Estimates, from a fitted model

Columns: ML-estimated high-frequency relative permittivity; ML-estimated static dielectric constant
Sn3ZrO8 | 4.10 15.6
NaCr2Fe2F13 | 2.44 6.9
La3Ga2Tl3P6O24 | 3.27 12.8
CaCu2SnS4 | 6.2 10.2
MnTl2Fe2TeSe4 | 9.7 20.4
Al2Se0.2Te2.8 | 6.5 10.0
Cs6In5GaSb8 | 8.7 13.1
TlGaO2 | 4.57 19.8
Pb3CuNb2O9 | 6.0 54
IrI3 | 7.2 6.8
Fd-3m Mn0.02Fe0.98Cr2S4 | 11.3 21.4
Cs0.06Na0.94F | 1.76 5.4
MnBi0.18Sb1.82Te4 | 30.1 89
La3Fe3Mn2O13 | 5.5 23.3
Rb0.5K0.5Br | 2.35 4.88
Se2O3 | 3.96 9.4
CoCl | 4.46 6.9
Tl2Ga3C9O10 | 3.35 6.7
LiV0.98As0.02O3 | 3.67 10.7
NiB2F8 | 1.86 3.93
Nb1.5Mg0.5Pb1.83O6.39 | 5.7 88
MgP2Sn | 7.9 10.8
RbBeP | 5.6 9.5
Tl4Al3F13 | 2.72 13.6